Machine-learning estimates, not calculations

Within ML-HSE06, the complex formed by an oxygen interstitial and an indium atom occupying a hafnium lattice site in baddeleyite-type HfO2 is found to have a binding energy (positive if they attract) (In_Hf(-1) + O_i(+1) → In_Hf–O_i(0)) of 0.57 eV.

Within surrogate HSE06, the complex formed by an aluminum vacancy and a lutetium atom occupying an aluminum lattice site in alpha-Al2O3 in R-3c is found to have a binding energy (positive if they attract) (Lu_Al(0) + v_Al(-3) → Lu_Al–v_Al(-3)) of 0.59 eV.

The complex formed by the nickel interstitial and the iron interstitial in Si was studied in surrogate HSE06, where its binding energy (positive if they attract) (between neutral defects) equals 0.18 eV.